## monolayer h-BN on Fe(110)
ML-r²SCAN+rVV10 results
unrelaxed work of separation: 1.2 J/m²

## BaLa2TiN4 (space group Cmcm)
ML-r2SCAN meta-GGA results
shear modulus: 43 GPa

## interface of β-Ga0.5Al1.5O3 with β-Ga1.25Al0.75O3, coherently strained to (010)-oriented β-Al0.5In0.25Ga1.25O3
an ML model of a dielectric-dependent hybrid with spin–orbit coupling results
remark: this method failed a lab check
hole barrier from the first layer into the second: -0.2 eV

## KLiPO3F·H2O (space group P21/c), at 300 K
ML-r2SCAN meta-GGA results
isotopically pure lattice thermal conductivity: 1.1 W/(m K)